# Estimates from a network trained on simulations for real and hypothetical materials (not first-principles results)

[ML-DFT-r2SCAN] 87.2SnO2·6.4Ga2O3·6.4GeO2 glass (remark: a learned potential made the glass): ε(0) = 14
[ML-DFT-r2SCAN] amorphous Ti50Bi23Ga21Sn6 oxide (remark: a learned potential made the glass): ε(0) = 25